Machine-learning estimates, not calculations

Crystal	Space group	System	Functional	Result
hexagonal GaN	-	defect pair of a native Ga interstitial and an interstitial Be atom	estimated HSE	binding energy (positive if they attract) (Be_i(+2) + Ga_i(+3) → Be_i–Ga_i(+5)) -2.05 eV
diamond cubic Si	Fd-3m	O on Si's site next to interstitial O	ML-estimated HSE	binding energy (positive if they attract) (Fermi level at the conduction band's bottom) 1.26 eV
4H-SiC	-	defect pair of N incorporated on the C sublattice and Ga incorporated on the C sublattice	ML-HSE	binding energy (positive if they attract) (Ga_C(-1) + N_C(+1) → Ga_C–N_C(0)) 0.72 eV
wurtzite ZnO	-	defect pair of a native Zn interstitial and Sn incorporated on the Zn sublattice	estimated HSE	binding energy (positive if they attract) (Sn_Zn(+1) + Zn_i(+2) + e⁻ → Sn_Zn–Zn_i(+2)) 0.05 eV
HfO2	No. 29	defect pair of an interstitial Cr atom and N incorporated on the O sublattice	ML-predicted HSE	binding energy (positive if they attract) (N_O(+3) + Cr_i(+4) → N_O–Cr_i(+7)) -1.34 eV
m-ZrO2	-	defect pair of a Zr-on-O antisite defect and N incorporated on the O sublattice	surrogate HSE	binding energy (positive if they attract) (between neutral defects) 3.5 eV
sapphire (Al2O3)	-	defect pair of an interstitial Na atom and an interstitial Na atom	ML-predicted HSE	binding energy (positive if they attract) (between neutral defects) 2.13 eV
α-quartz SiO2	-	defect pair of a native O interstitial and B incorporated on the Si sublattice	estimated HSE	binding energy (positive if they attract) (B_Si(0) + O_i(0) → B_Si–O_i(0)) 1.99 eV
alpha-quartz GeO2	No. 152	defect pair of a native Ge interstitial and an interstitial Cl atom	ML-estimated HSE	binding energy (positive if they attract) (Fermi level at the conduction band's bottom) 0.99 eV
beta-Si3N4	-	defect pair of Se incorporated on the N sublattice and Na incorporated on the Si sublattice	ML-predicted HSE	binding energy (positive if they attract) (between neutral defects) 6 eV
cubic diamond (C)	-	defect pair of substitutional Sb and substitutional O	estimated HSE	binding energy (positive if they attract) (Fermi level at mid-gap) 3.14 eV
hexagonal BN	-	defect pair of Sr incorporated on the B sublattice and Si incorporated on the B sublattice	estimated HSE	binding energy (positive if they attract) (Si_B(0) + Sr_B(-1) → Si_B–Sr_B(-1)) 0.93 eV
zinc-blende SiGe	-	defect pair of La incorporated on the Si sublattice and C incorporated on the Si sublattice, long-range-ordered alloy	ML-estimated HSE	binding energy (positive if they attract) (C_Si(0) + La_Si(0) → C_Si–La_Si(0)) 0.66 eV
2H-MoS2	No. 194	defect pair of an interstitial Cl atom and Cl incorporated on the S sublattice	ML-HSE	binding energy (positive if they attract) (Cl_S(0) + Cl_i(0) → Cl_S–Cl_i(0)) 0.82 eV